formula; symmetry; case; functional; remark; E_form at the VBM (q = 0) [eV]
ZnCO₃ (zinc carbonate); R3̄c, #167; chlorine dopant on an oxygen site (Cl_{O}), in the growth that favours it most; ML-r2SCAN with HSE06 band edges; further charges may be stable; 4.63
Cd₂Si₂AsP₃; C2, #5; holmium dopant on a cadmium site (Ho_{Cd}), in the growth that favours it most; ML-r2SCAN with HSE06 band edges; further charges may be stable; 2.55
As₂S₃ (arsenic trisulfide); C2/m, #12; magnesium dopant on an arsenic site (Mg_{As}), in the growth that favours it most; ML-r2SCAN+rVV10 with HSE06 band edges; further charges may be stable; 1.09
MgSe; Fm-3m; Zn on Mg's site, in the growth that favours it most; ML-r2SCAN with HSE06 band edges; further charges may be stable; 0.69
MgPTe3; R-3; Sm on Mg's site, in the growth that favours it most; ML-r2SCAN+rVV10 with HSE06 band edges; further charges may be stable; 1.57
Sr₂HgTe₂; P4/nmm, #129; interstitial hydrogen atom (Hᵢ), in the growth that favours it most; ML-r2SCAN+rVV10 with HSE06 band edges; further charges may be stable; 1.86
CsLi₃SiO₄; I4₁/a, #88; carbon dopant on an oxygen site (C_{O}), in the growth that favours it most; ML-r2SCAN with HSE06 band edges; further charges may be stable; 3.76
RuSn; P2₁3, #198; gallium dopant on a tin site (Ga_{Sn}), in the growth that favours it most; ML-r2SCAN with HSE06 band edges; further charges may be stable; 0.48
Zn₃(SbO₄)₂; P2₁/c, #14; interstitial oxygen (Oᵢ), in the growth that favours it most; ML-r2SCAN with HSE06 band edges; further charges may be stable; 2.95
AlPO4; P3121; interstitial Al, in the growth that favours it most; ML-r2SCAN with HSE06 band edges; further charges may be stable; 6.56
CuBSe₂; I4̄2d, #122; magnesium dopant on a copper site (Mg_{Cu}), in the growth that favours it most; ML-r2SCAN with HSE06 band edges; further charges may be stable; 2.99
FePS; P21/c; interstitial H, in the growth that favours it most; ML-r2SCAN with HSE06 band edges; further charges may be stable; 1.87
ErBi₂O₄Cl; P4/mmm, #123; antisite chlorine on the oxygen sublattice (Cl_{O}), in the growth that favours it most; ML-r2SCAN with HSE06 band edges; further charges may be stable; 2.61
CdV2O6; C2/m; Pt on Cd's site, in the growth that favours it most; ML-r2SCAN with HSE06 band edges; further charges may be stable; 1.21
MgAl2Te2S2; R-3m; Mg on Al's site, in the growth that favours it most; ML-r2SCAN+rVV10 with HSE06 band edges; further charges may be stable; 1.45
CaC₂O₄ (calcium oxalate); Pmna, #53; chlorine dopant on an oxygen site (Cl_{O}), in the growth that favours it most; ML-r2SCAN with HSE06 band edges; further charges may be stable; 2.18